Surrogate-model predictions

Formula  Functional  Interfacial work of separation [J m-2]
Se(10-10) on top of AlAs(110)  ML-predicted r2SCAN+rVV10  0.58